Estimated by a model fitted to DFT

compound & space group & case & theory & remark & result \\
\hline
rutile TiO2 & - & one Ge atom in place of a host Ti atom as a nearest neighbour of an extra Mn atom between lattice sites & estimated HSE06 & - & defect-pair binding energy for Ge_Ti(0) + Mn_i(+4) → Ge_Ti–Mn_i(+4) 0.23 eV \\
ZnS & F-43m & Al substituting Zn and migrating via a Zn vacancy [-1], zinc-blende & ML-predicted r2SCAN & - & rate-limiting migration barrier 1.63 eV \\
rutile GeO2 & - & single Sb atom replacing Ge and Na on the Ge sublattice on neighbouring sites & ML-predicted HSE06 & - & binding energy associated with Na_Ge(0) + Sb_Ge(+1) → Na_Ge–Sb_Ge(+1) 0.39 eV \\
bixbyite Sc2O3 & - & C substituting for O paired with a S atom occupying an O site & surrogate HSE06 & shallow levels aren't counted & +1/0 level relative to the VBM 3.21 eV \\
m-ZrO2 & - & C on Zr's site next to Si on Zr's site & ML-predicted HSE06 & - & complex binding energy for total charge +3 1.08 eV \\
zinc-blende CdTe & - & As_Te-C_Te pair & ML-estimated HSE06 & shallow levels aren't counted & E(-1/-3) − E_VBM 0.86 eV \\
β-Ga2O3 & - & Cu at an interstitial site immediately neighbouring a single Al atom replacing Ga & ML-predicted HSE06 & - & binding energy associated with Al_Ga(0) + Cu_i(+2) → Al_Ga–Cu_i(+2) 0.02 eV \\
TiN & - & vacancy-assisted Ta on N sites (with V_N), rock-salt & ML-estimated r2SCAN & - & diffusion barrier 3.84 eV \\
SiGe, ordered as zinc blende (the real alloy is random) & - & hydrogen atom at an interstitial site beside substitutional silver on the silicon sublattice & surrogate HSE06 & - & binding energy (positive if they attract) (Ag_Si(0) + H_i(+1) → Ag_Si–H_i(+1)) 0.57 eV \\
cubic BN & - & nearest-neighbour configuration of Si occupying one B site and one Li atom in place of a host B atom & ML-estimated HSE06 & shallow levels aren't counted & transition level above valence band (+1/0) 0.49 eV \\
polar orthorhombic HfO2 & - & interstitial Ru atoms in the 0 charge state & ML-r2SCAN & - & diffusion barrier 1.86 eV \\
InGaZnO4 & P2/m & As_Zn-Y_Zn complex, an ordered alloy & ML-estimated HSE06 & shallow levels aren't counted & thermodynamic +2/+1 level above the valence band 2.95 eV \\